Machine-learning estimates, not calculations

With ML-predicted HSE, we obtain for the yttrium-tungsten pair (Y_In–W_Zn) in indium gallium zinc oxide (InGaZnO4) (P2/m) (an ordered alloy) a binding energy (positive if they attract) (W_Zn(+1) + Y_In(0) → W_Zn–Y_In(+1)) of 0.06 eV.
Calculations on Cl on As's site next to Ti on In's site in CuAu-I ordered InGaAs2 (P-4m2) (an ordered alloy) with estimated HSE yield a binding energy (positive if they attract) (Cl_As(+2) + Ti_In(+1) → Cl_As–Ti_In(+3)) of -0.59 eV.
Calculations on the cobalt-hafnium pair (Co_i–Hf_C) in 3C-SiC (F-43m) with ML-predicted HSE yield a binding energy (positive if they attract) (Hf_C(+2) + Co_i(+2) → Hf_C–Co_i(+4)) of -0.66 eV.
With ML-predicted HSE, we obtain for the cobalt-gallium pair (Co_i–Ga_Zn) in wurtzite ZnO a binding energy (positive if they attract) (Ga_Zn(+1) + Co_i(+2) → Ga_Zn–Co_i(+3)) of -1.17 eV.
Calculations on the nitrogen-vacancy pair (N_i–V_Ga) in wurtzite GaN (P63mc) with estimated HSE yield a binding energy (positive if they attract) (between neutral defects) of 4.8 eV.
Calculations on the indium-indium pair (In_B–In_B) in zinc-blende BAs with estimated HSE yield a binding energy (positive if they attract) (In_B(0) + In_B(0) → In_B–In_B(0)) of -0.28 eV.
With ML-HSE, we obtain for the gallium-gallium pair (Ga_P–Ga_P) in ZB InP a binding energy (positive if they attract) (Ga_P(+1) + Ga_P(+1) → Ga_P–Ga_P(+2)) of 1.03 eV.
Calculations on the manganese-boron pair (Mn_Hf–B_Hf) in ordered Hf0.5Zr0.5O2 (Pc) (an ordered alloy) with ML-HSE yield a binding energy (positive if they attract) (B_Hf(+1) + Mn_Hf(+1) → B_Hf–Mn_Hf(+2)) of 0.76 eV.
With estimated HSE, we obtain for the nitrogen-fluorine pair (N_i–F_i) in monoclinic HfO2 (P21/c) a binding energy (positive if they attract) (F_i(-1) + N_i(+2) → F_i–N_i(+1)) of 1.26 eV.
With ML-predicted HSE, we obtain for the sodium-zinc pair (Na_i–Zn_Si) in Si-I a binding energy (positive if they attract) (Zn_Si(-2) + Na_i(+1) → Zn_Si–Na_i(-1)) of 1.12 eV.
Calculations on the tin-rhenium pair (Sn_Ge–Re_Ge) in diamond-cubic Ge with estimated HSE yield a binding energy (positive if they attract) (Fermi level at mid-gap) of 0.14 eV.
Calculations on the selenium-carbon pair (Se_O–C_O) in monoclinic ZrO2 (P21/c) with ML-estimated HSE yield a binding energy (positive if they attract) (C_O(+4) + Se_O(0) → C_O–Se_O(+4)) of 0.99 eV.